Machine-learning estimates, not calculations

theta-Al2O3 in C2/m, monoclinic, Cl–Mn defect pair (ClO–MnAl) by ML-estimated HSE06 → binding energy Eb for Cl_O^• + Mn_Al^× ⇌ (Cl_O–Mn_Al)^• (> 0 is attractive) 0.44 eV
cubic diamond (C), S–Li defect pair (S_C–Li_i) by ML-estimated HSE06 → binding energy Eb for S_C^• + Li_i^• ⇌ (S_C–Li_i)^•• (> 0 is attractive) -0.36 eV
β-Ga2O3, W–Na defect pair (W_Ga–Na_i) by surrogate HSE06 (remark: shallow levels aren't counted) → (4+/3+) transition level below the conduction band 2.77 eV
AlN (aluminum nitride), Sc–Se defect pair (ScAl–SeN) by ML-predicted HSE06 → binding energy Eb for neutral defects (> 0 is attractive) 0.44 eV
beta-Si3N4 in P63/m, As on N's site next to interstitial H by ML-estimated HSE06 (remark: shallow levels aren't counted) → (2+/+) double donor level above the valence band 0.1 eV
bixbyite In2O3 in Ia-3, cubic, Lu–S defect pair (LuIn–SO) by ML-predicted HSE06 → binding energy Eb for Fermi level at the conduction band minimum (> 0 is attractive) -0.22 eV
diamond cubic Si in Fd-3m, N on Si's site next to interstitial Cr by estimated HSE06 → binding energy Eb for neutral defects (> 0 is attractive) 2.1 eV
ZnO (zinc oxide), Ga–Te defect pair (GaZn–TeO) by ML-predicted HSE06 → binding energy Eb for neutral defects (> 0 is attractive) 0.05 eV
GaN (gallium nitride), Ti–Cl defect pair (Ti_Ga–Cl_i) by surrogate HSE06 → binding energy Eb for Ti_Ga^• + Cl_i^• ⇌ (Ti_Ga–Cl_i)^•• (> 0 is attractive) 0.03 eV
AlAs (aluminum arsenide), interstitial Au diffusion, 1- charge state by ML-estimated HSE06 → migration barrier 0.8 eV
wurtzite BeO, Cl–In defect pair (ClO–InBe) by ML-predicted HSE06 → binding energy Eb for neutral defects (> 0 is attractive) 3.66 eV
GaAs in F-43m, Hf migration by the interstitial mechanism, zinc-blende, charge 0 by ML-predicted r2SCAN → migration barrier 1.63 eV
cubic BN, F–Si defect pair (FN–SiB) by ML-estimated HSE06 (remark: shallow levels aren't counted) → (+/0) donor level above the valence band 4.33 eV
ordered Hf0.5Zr0.5O2 in Pc, monoclinic, Li–Y defect pair (LiZr–YHf), ordered alloy by estimated HSE06 (remark: shallow levels aren't counted) → (2-/4-) transition level above the valence band 1.95 eV
GaP (gallium phosphide), La–Cu defect pair (La_Ga–Cu_i) by estimated HSE06 (remark: shallow levels aren't counted) → (+/-) transition level above the valence band 1.92 eV
rutile SnO2 in P42/mnm, tetragonal, C–K defect pair (CSn–KSn) by ML-estimated HSE06 → binding energy Eb for neutral defects (> 0 is attractive) 2.21 eV
monoclinic HfO2 in P21/c, Ta on Hf's site next to Ti on Hf's site by surrogate HSE06 (remark: shallow levels aren't counted) → (-/2-) double acceptor level below the conduction band 0.41 eV
quartz (SiO2) in P3221, trigonal, Ge–Li defect pair (GeSi–LiSi) by ML-estimated HSE06 → binding energy Eb for Ge_Si^× + Li_Si′ ⇌ (Ge_Si–Li_Si)′ (> 0 is attractive) 0.49 eV
zinc-blende Si0.5Ge0.5, Fe–F defect pair (Fe_Ge–F_i), ordered alloy by ML-estimated HSE06 (remark: shallow levels aren't counted) → (0/-) acceptor level above the valence band 0.49 eV
LiTaO3 in R3c, Se migration by the interstitial mechanism, rhombohedral, charge +4 by ML-r2SCAN → migration barrier 2.07 eV
GaSb (gallium antimonide), W–Li defect pair (W_Ga–Li_i) by ML-HSE06 → binding energy Eb for neutral defects (> 0 is attractive) 0.5 eV
BAs in F-43m, Ta migration by the interstitial mechanism, zinc-blende, charge +3 by surrogate r2SCAN → migration barrier 2.49 eV
A-type La2O3, C–Sr defect pair (CLa–SrLa) by ML-estimated HSE06 (remark: shallow levels aren't counted) → (3+/2+) triple donor level above the valence band 0.45 eV
4H-SiC in P63mc, hexagonal, Ag–Ba defect pair (AgC–BaSi) by ML-estimated HSE06 (remark: shallow levels aren't counted) → (2+/+) double donor level below the conduction band 2.81 eV